Surrogate-model predictions

- P-3m1 Li2CeP2 (0001) covered by P-3m1 CaO2H2 (0001): ML-estimated r²SCAN+rVV10 work of separation W_sep 0.5 J/m^2
- Pm-3m Ca3PN (100) covered by I41/amd Zr9S2 (001): ML-estimated r²SCAN+rVV10 (remark: this method failed a lab check: work of separation) work of separation W_sep 2.2 J/m^2
- Fm-3m LaTe(100) on Cmce P(010): ML-estimated r²SCAN+rVV10 (remark: this method failed a lab check: work of separation) work of separation W_sep 1.1 J/m^2
- Fm-3m ZrB12 (100) covered by Pm-3m SmRh (100): ML-estimated r²SCAN+rVV10 work of separation W_sep 4.3 J/m^2
- R-3m RbLaSe2 (10-14) covered by Pm-3m TbMg (110): ML-estimated r²SCAN+rVV10 (remark: this method failed a lab check: work of separation) work of separation W_sep 0.7 J/m^2
- Fm-3m Cu (110) covered by Pm-3m ZrRh3 (110): ML-estimated r²SCAN+rVV10 work of separation W_sep 3.7 J/m^2
- P-3m1 Ni2In3 (01-11) covered by P4/mmm FePt (100): ML-estimated r²SCAN+rVV10 work of separation W_sep 3 J/m^2
- I4/mmm NbGa3(001) on Fm-3m PtIn2(111): ML-estimated r²SCAN+rVV10 work of separation W_sep 1.8 J/m^2
- R-3m CuRhO2 (10-11) covered by P21/m MoTe2 (001): ML-estimated r²SCAN+rVV10 (remark: this method failed a lab check: work of separation) work of separation W_sep 0.6 J/m^2
- Fd-3m YPt2(111) on Fd-3m YRh2(111): ML-estimated r²SCAN+rVV10 work of separation W_sep 4.4 J/m^2
- Pm-3m TbMg(111) on P63/mmc Er(0001): ML-estimated r²SCAN+rVV10 work of separation W_sep 2.1 J/m^2
- Pm-3m YbHg (110) covered by Pa-3 PdAs2 (110): ML-estimated r²SCAN+rVV10 work of separation W_sep 2.3 J/m^2
- Im-3m Li (100) covered by Fm-3m Ni (111): ML-estimated r²SCAN+rVV10 work of separation W_sep 2.4 J/m^2
- I4/mcm Hf2Ge (211) covered by Im-3m Fe (110): ML-estimated r²SCAN+rVV10 work of separation W_sep 3.9 J/m^2
- I4/m Ba2CaWO6 (110) covered by I4/mmm Ba2ZrO4 (001): ML-estimated r²SCAN+rVV10 work of separation W_sep 2.2 J/m^2
- P-3m1 PtSe2 (0001) covered by P4/mmm NbRu (101): ML-estimated r²SCAN+rVV10 work of separation W_sep 2 J/m^2
- Fm-3m Ir (110) covered by Pm-3m PrCd (100): ML-estimated r²SCAN+rVV10 work of separation W_sep 4.8 J/m^2
- Fdd2 Y3Ge5 (001) covered by Cmcm LaRh (010): ML-estimated r²SCAN+rVV10 work of separation W_sep 2 J/m^2
- F-43m GaAs (110) covered by R-3m LiPb (01-12): ML-estimated r²SCAN+rVV10 (remark: this method failed a lab check: work of separation) work of separation W_sep 0.6 J/m^2
- R-3m TlBiS2 (0001) covered by Fm-3m HoTe (100): ML-estimated r²SCAN+rVV10 (remark: this method failed a lab check: work of separation) work of separation W_sep 0.5 J/m^2
- P63/mmc MoTe2(0001) on R-3c AlF3(01-12): ML-estimated r²SCAN+rVV10 work of separation W_sep 0.2 J/m^2
- P21/m PbTi3O7 (100) covered by Pnma MoO3 (100): ML-estimated r²SCAN+rVV10 work of separation W_sep 0.3 J/m^2
- Pm-3m NiAl(111) on Fm-3m SrF2(111): ML-estimated r²SCAN+rVV10 (remark: this method failed a lab check: work of separation) work of separation W_sep 1.3 J/m^2
- Fm-3m HoTe (100) covered by Cmcm TiSi2 (010): ML-estimated r²SCAN+rVV10 work of separation W_sep 1.8 J/m^2